Calculated results with some random noise added

approximate HSE06 gives the first-neighbour pair formed by the Sc-on-Zr substitution and Si at a site normally held by Zr in monoclinic ZrO2 (remark: the host may rearrange around Sc_Zr–Si_Zr(+1)) an association energy for Sc_Zr(0) + Si_Zr(+1) → Sc_Zr–Si_Zr(+1) of 0.12 eV.
approximate HSE06 gives Ti on the Mo sublattice in the first coordination shell of O on the S sublattice in bulk 2H-MoS2 a binding energy with the Fermi level at the conduction band's bottom of 0.52 eV.